ML-r²SCAN+rVV10 and r²SCAN gives B2 Se5 Sr2 in P1 a maximum effective transverse piezoelectric stress constant of a clamped thin film of 0.277 C/m2.